# Learned estimates of DFT results (not calculations)

Crystal  Space group  Method  Predicted electronic band gap [eV]
HgCdBr4 (mercury cadmium bromide)  R-3m  ML-HSE06  3.0